Approximate values from a learned model for known or invented materials (not calculations)

crystal  space group  case  functional  remark  result
Y5ZnCu4Si4Pt2  Pmmm  -  ML-r2SCAN  -  interband ε2 (2 eV) 13.8
HAuSeSCl  P4/mmm  -  ML-r²SCAN+rVV10 shifted to the HSE06 gap  -  estimated onset above band gap 0.198 eV
AgYbSiS4  P2_1  -  ML-r2SCAN  -  formation energy with spin-orbit coupling -1.14 eV/atom
Ba3Ge4As6  P21/m  -  ML-r²SCAN+rVV10  -  elastic constant (C33) 81 GPa
Y4GeTe2Se  P2/m  -  ML-r2SCAN  -  estimated band gap with spin-orbit coupling 0.00 eV
Mn2MgSiTe3Bi  Cm  V_{Mn}, in the growth that favours it most  ML-r²SCAN+rVV10 with HSE06 band edges  further charges may be stable  formation energy with Fermi level at valence band top (charge -1) 1.71 eV
YCoB5S10  P2_1/c  -  ML-r²SCAN+U  -  magnetisation 0.034 T
Bi2SnSe4  Pnma  -  ML-r2SCAN  -  r2SCAN gap without the coupling 0.83 eV